Estimates, from a fitted model

For each compound: ML-estimated bandgap [eV]; ML-estimated bulk modulus [GPa]; ML-estimated Debye temperature θ_D [kelvins]
Na2Cd3Si4S12 | 3.47 33.2 260
Li2Ga2GeTe6 [Fdd2] | 1.11 25.4 180
CSe | 3.30 6.6 120
Ce0.02La1.98CdS4 [No. 220] | 2.58 70 260
SrGaSbPdSe7 | 1.28 32.1 190
K2Ca3(SiS4)2 | 3.83 32.5 290
YZnScO4 | 4.88 151 520
BaAl2GeSe6 | 2.54 34.9 220
LiAg3TiS0.08Te3.92 | 1.32 27.1 150
Y3Ga3Hg8Te15S2 | 0.86 36.0 150
Be0.22Zn0.78O | 3.95 154 500
Nd2.97Gd0.03Mg0.5SiS7 | 2.70 67 300
ZrCu2Ni2C8S10 | 1.76 28.1 260
Ti0.97Zr0.03SnO3 [No. 148] | 1.81 23.6 300
Cs3Sb1.95Bi0.05Cl9 | 2.90 13.5 150
PrH12P2.7V0.3O15 [No. 2] | 4.21 31.8 370